At the ML-r²SCAN with HSE06 band edges level, N on Al's site in Al6Ga3GeP6N4 (space group P-1) (in the growth that favours it most) (remark: further charges may be stable) shows a formation energy at the VBM for charge state 0 of 5.44 eV.
At the ML-r²SCAN with HSE06 band edges level, the H_i defect in half-Heusler NbFeSb (optimal growth conditions for forming the defect) (remark: further charges may be stable) shows a formation energy at the VBM for charge state 0 of 1.86 eV.
At the ML-r²SCAN with HSE06 band edges level, the Sn_Ge defect in alpha-Mg2GeO4 (optimal growth conditions for forming the defect) (remark: further charges may be stable) shows a formation energy at the VBM for charge state 0 of 1.07 eV.
According to ML-r²SCAN with HSE06 band edges, Na on Nb's site in Na2PNbO6 (space group R3) (in the growth that favours it most) (remark: further charges may be stable) has a formation energy at the VBM for charge state 0 of 4.66 eV.
According to ML-r²SCAN with HSE06 band edges, Ge on F's site in CaF2 (space group Fm-3m) (in the growth that favours it most) (remark: further charges may be stable) has a formation energy at the VBM for charge state 0 of 3.93 eV.
At the ML-r²SCAN with HSE06 band edges level, the V_Se defect in AgBSeS (space group Pc) (optimal growth conditions for forming the defect) (remark: further charges may be stable) shows a formation energy at the VBM for charge state 0 of 2.13 eV.
At the ML-r²SCAN with HSE06 band edges level, the Sc_Ba defect in Ba2ScTaO6 (space group Fm-3m) (optimal growth conditions for forming the defect) (remark: further charges may be stable) shows a formation energy at the VBM for charge state 0 of 2.40 eV.
According to ML-r²SCAN with HSE06 band edges, La on Ca's site in CaGeS2 (space group Pmn21) (in the growth that favours it most) (remark: further charges may be stable) has a formation energy at the VBM for charge state 0 of 1.12 eV.
At the ML-r²SCAN+rVV10 with HSE06 band edges level, Li on Cd's site in Cu2CdGeTeSe3 (space group Cm) (in the growth that favours it most) (remark: further charges may be stable) shows a formation energy at the VBM for charge state 0 of 0.53 eV.
According to ML-r²SCAN with HSE06 band edges, the Er_Ba defect in Ba3V2O8 (space group R-3m) (optimal growth conditions for forming the defect) (remark: further charges may be stable) has a formation energy at the VBM for charge state 0 of 1.95 eV.
At the ML-r²SCAN with HSE06 band edges level, the Sm_Cs defect in Cs5Te3 (space group I4/m) (optimal growth conditions for forming the defect) (remark: further charges may be stable) shows a formation energy at the VBM for charge state 0 of 1.72 eV.
At the ML-r²SCAN+rVV10 with HSE06 band edges level, the P_Si defect in Cu2MgSiTe3S (space group Cm) (optimal growth conditions for forming the defect) (remark: further charges may be stable) shows a formation energy at the VBM for charge state 0 of 2.02 eV.
At the ML-r²SCAN+rVV10 with HSE06 band edges level, Se on Cd's site in Mg3CdSe4 (space group P-43m) (in the growth that favours it most) (remark: further charges may be stable) shows a formation energy at the VBM for charge state 0 of 1.79 eV.
According to ML-r²SCAN with HSE06 band edges, the Li_Zn defect in Zn2Ge2AsP3 (space group C2) (optimal growth conditions for forming the defect) (remark: further charges may be stable) has a formation energy at the VBM for charge state 0 of 1.16 eV.
At the ML-r²SCAN with HSE06 band edges level, Tm on Tb's site in TbErAg2Se4 (space group Cmm2) (in the growth that favours it most) (remark: further charges may be stable) shows a formation energy at the VBM for charge state 0 of 0.04 eV.
According to ML-r²SCAN+rVV10 with HSE06 band edges, the Fe_In defect in InP (space group F-43m) (optimal growth conditions for forming the defect) (remark: further charges may be stable) has a formation energy at the VBM for charge state 0 of 1.57 eV.